A fitted model's guesses for possibly hypothetical materials:

Li2Sc2ZrSe6 (space group C2/m) | ML-HSE06 | estimated bandgap energy 1.61 eV